Rough figures, taken from calculations and perturbed at random.

In approximate r²SCAN, the highest transition-state energy among solute hops associated with V(As)-mediated P(As) diffusion in zinc-blende GaAs (F-43m, cubic, charge state +1) is about 1.8 eV.
Going by approximate r²SCAN, the highest transition-state energy among solute hops for N migration by the vacancy mechanism in LaAlO3 (R-3c, rhombohedral, on O's site, paired with a vacancy of O, charge +1) should be 1.3 eV.
Property: highest transition-state energy among solute hops; system: V(Ni)-mediated Zr(Ni) diffusion in orthorhombic NiSi (Pnma, orthorhombic); approximate r²SCAN value: 0.88 eV.
At the approximate r²SCAN level, the highest transition-state energy among solute hops for V(Ga)-mediated Ca(Ga) diffusion in β-Ga2O3 (C2/m, monoclinic, charge state -4) (remark: The guest and the vacancy have formal charges of one sign, so they may repel, and be kept together only by the definition; In r2SCAN a form with the empty site further from the guest, or the host further rearranged, lies up to 0.5 eV below the lowest compact form; The r2SCAN search in 90 sites also met a path whose top is at only about 1.8 eV) is about 1.09 eV.
In the case of V(Ti)-mediated W(Ti) diffusion in anatase TiO2 (I4_1/amd, tetragonal, charge state -2), the highest transition-state energy among solute hops from approximate HSE06 is 2.1 eV.
In approximate r²SCAN, the highest transition-state energy among solute hops associated with Nb migration by the vacancy mechanism in Ru (P63/mmc, hcp, on Ru's site, paired with a vacancy of Ru) is about 0.65 eV.
Evaluating the highest transition-state energy among solute hops for Mg migration by the vacancy mechanism in TiO2 (P42/mnm, rutile, on Ti's site, paired with a vacancy of Ti, charge -6) (remark: 1 of the search's elastic bands or relaxations gave no result, which could hide a lower path; The guest and the vacancy have formal charges of one sign, so they may repel, and be kept together only by the definition) with approximate HSE06 gives 1.59 eV.
The highest transition-state energy among solute hops obtained with approximate HSE06 for N migration by the vacancy mechanism in SnO (P4/nmm, tetragonal, on O's site, paired with a vacancy of O, charge -1) (remark: In r2SCAN, at the highest saddle, a mostly filled level lies 0.15 eV above the host's conduction edge, so with that method's gap the defect may not hold this charge there) is about 1.55 eV.
Note on Ag migration by the vacancy mechanism in W (Im-3m, bcc, on W's site, paired with a vacancy of W): highest transition-state energy among solute hops with approximate r²SCAN is 1.2 eV.
Approximate HSE06 predicts the highest transition-state energy among solute hops for V(Zn)-mediated Ni(Zn) diffusion in wurtzite ZnO (P6_3mc, hexagonal, charge state -2, unpaired electrons: 2) to be 0.17 eV.
Within approximate r²SCAN, the highest transition-state energy among solute hops for Sc migration by the vacancy mechanism in TiO2 (I41/amd, anatase, on Ti's site, paired with a vacancy of Ti, charge -5) (remark: The guest and the vacancy have formal charges of one sign, so they may repel, and be kept together only by the definition) comes to about 1.93 eV.
In approximate HSE06, the highest transition-state energy among solute hops associated with V(Cd)-mediated In(Cd) diffusion in zinc-blende CdTe (F-43m, cubic, charge state -1) is about 1.52 eV.
Approximate r²SCAN predicts the highest transition-state energy among solute hops for V(Ti)-mediated Co(Ti) diffusion in rock-salt TiC (Fm-3m, cubic) (remark: The search reached its limit of time before it had tried every likely hop, so a lower path is likelier than usual; The C atoms round a vacancy of Ti can bond to each other in many ways, of which a search meets only some) to be 6.1 eV.
As for V(Si)-mediated Ga(Si) diffusion in diamond-cubic Si (Fd-3m, cubic, charge state 0, unpaired electrons: 1), the highest transition-state energy among solute hops with approximate r²SCAN comes out at about 0.21 eV.
The approximate r²SCAN value of the highest transition-state energy among solute hops for V(C)-mediated O(C) diffusion in rock-salt TaC (Fm-3m, cubic) is 1.4 eV.
With approximate r²SCAN, the highest transition-state energy among solute hops for V(Ti)-mediated In(Ti) diffusion in rock-salt TiN (Fm-3m, cubic) is about 1.7 eV.
Next is V(Si)-mediated O(Si) diffusion in diamond-cubic Si (Fd-3m, cubic, charge state 0, unpaired electrons: 2) (remark: If the spin changes on the way, to 0 unpaired electrons, the barrier in r2SCAN could be as low as 1.97 eV; If the spin changes on the way, to 0 unpaired electrons, the barrier in HSE06 could be as low as 2.16 eV; In r2SCAN, in the smaller cell, this record's own spin lies at only 1.89 eV at the highest saddle of the path with 0 unpaired electrons), where approximate HSE06 puts the highest transition-state energy among solute hops at 1.4 eV.
Estimated highest transition-state energy among solute hops for V(O)-mediated Cl(O) diffusion in garnet Al5Y3O12 (Ia-3d, cubic, charge state +3) (approximate r²SCAN): 1.24 eV.
